Surrogate-model predictions

Ti on Al's site next to W on Al's site in wurtzite AlN in P63mc was studied in ML-predicted hybrid DFT (HSE06) (remark: shallow levels aren't counted), where its transition level above valence band (+1/0) equals 3.71 eV.